## Au4Ti [C2, monoclinic]
ML-r²SCAN, quasi-harmonic to first order results
mean linear thermal expansion at 300 K by r2SCAN: 15 10⁻⁶/K